Estimates, from a fitted model

For each compound: ML-estimated band gap [eV]; ML-estimated compression modulus [GPa]; ML-estimated mean atomic volume [Å³]; ML-estimated static dielectric constant ε_s; ML-estimated energy of formation [eV per atom]
SrRb3Br5, 6.4 14.8 39.4 5.5 -2.19
ZnAl2Se2S2, 3.6 52 22.2 8 -1.17
Sr2Zn4AsSb3, 0.22 51 25.7 21 -0.61
Cs2Sn0.5Ge0.5P2Se6, 1.9 15.2 32.2 10 -0.67
Li0.6Sn1.8Si0.2As2 (R-3m), 0.74 45.4 24.8 23 -0.25
BaIr0.1Na0.9Bi, 0.21 27.3 36.2 20 -0.81
HfCo2O5, 1.8 204 10.32 13 -2.20
Ba3Ge0.8Bi2.2Se8, 0.9 36.4 30.3 36 -1.18
Mg(SmS2)2, 2.8 68 24.5 14 -2.13
K3NiS5.64Se0.36 (P6322), 1.4 22.8 25.8 8 -0.85
Mg2Ge0.91Si0.09, 0.70 54 21.7 22 -0.35
GeSrGa2Se6, 2.3 38.7 25.8 13 -0.97
In1.87Ga0.13CuS3.5, 1.5 61 21.8 12 -0.66
Ti3Te3Pb2SeO8, 1.8 54 17.65 55 -1.90
CeSmMo2Se7, 0.59 74 22.9 20 -1.25
In0.85Ga0.15PS4, 3.3 24.2 24.0 9 -0.52
LiSrCO3F, 6.7 58 13.22 11 -2.68
LiLaTe4O10, 3.9 44.9 15.71 19 -1.74
Sn2TeO, 0.45 33.7 24.7 39 -0.78
Sm2FeEuO6 (P21/c), 2.4 154 13.04 23 -3.25
CsZr0.18W1.82O6, 3.4 73 15.87 25 -2.36
Tl2Sn(SbS3)2, 1.6 24.7 26.3 45 -0.40
Tl0.9Cs0.1TmTe2, 1.1 31.4 33.7 20 -1.15
Na2TaCuS4, 2.8 21.6 24.4 6.1 -1.09